* GaAs0.125P0.875/Zn0.5625Cd0.4375S on Al0.75Ga0.25As(001): ML-HSE06 + SOC (remark: this method failed a lab check) CBM of Zn0.5625Cd0.4375S relative to GaAs0.125P0.875 -0.27 eV
* monoclinic CuCr3P4O14 (P2_1/c, No. 14): ML-r2SCAN+U predicted band gap 0.97 eV
* AgAsO3 (P-1): ML-r2SCAN and r2SCAN+rVV10 ε_inf 3.82
* ZnBeSi2N4 (I-4), Li on Be's site: ML-HSE06 (remark: further charges may be stable) (0/-1) CTL above the VBM 0.63 eV
* amorphous In70Si21Fe9 oxide: ML-r2SCAN+rVV10 (remark: a learned potential made the glass) modulus of elasticity in tension 97 GPa
* interface between crystalline AlTc and HfSiO4: ML-r2SCAN (remark: a learned potential made the glass; this method failed a lab check) effective work function of the metal on the dielectric 4.37 eV
* EuGa2SbO7 (P-1): ML-r2SCAN electron band mass 17.6 m_e
* tetragonal Al2MnTi3C (P4/mmm, No. 123): ML-r2SCAN compression modulus 133 GPa